crystal, symmetry, system, functional, result
Ba4CuPd, C2/c, -, ML-r²SCAN, lowest plasmon 7 eV
HoIr3Si2, P6/mmm, -, ML-r²SCAN, colour CIELAB (L*) 81
Hf2NbOZr, P4/mmm, -, ML-r²SCAN, daylight through a 10 nm film 22 %
BiO6ScTe, P-31c, -, ML-HSE, predicted least direct gap 3.6 eV
Ir3V2, R-3m, -, ML-r²SCAN, Debye temperature 416 K
CdH12O12P6Sn, R-3, -, ML-r²SCAN+rVV10 shifted to the HSE06 gap, refractive index at 589 nm (across c) 1.6
Li3O6RhTl2, C2/m, -, ML-r²SCAN shifted to the HSE06 gap, birefringence at 589 nm 0.4
F2Hg2S, P-3m1, at 300 K, ML-r²SCAN, four phonon percent of heat carrying phonons scattering 27
FNdTe, P63/mmc, -, ML-r²SCAN shifted to the HSE06 gap, birefringence at long wavelengths 0.16
Co5Ga6Ge, P2/m, -, ML-r²SCAN, magnetisation 0.00 T
MgNiO9Th3Zn, P3, at 300 K, ML-r²SCAN+U, median free path (heat carriers) 33 nm
Ba3CrLaO8Tc, Amm2, -, ML-HSE, reflectance below the gap 0.14
FeMn5Pd12, Cmmm, -, ML-r²SCAN, volume 15 Å³ per atom
Hg2MgNi3, I41/amd, -, ML-r²SCAN, formation energy with spin-orbit coupling 0.1 eV/atom
"SrNb4O6(001) on top of IrO2(110), lattice match 2", -, -, ML-r²SCAN+rVV10, shortest distance across 2.1 Å
F7LaPb, P21, -, ML-r²SCAN, density 5.3 g/cm³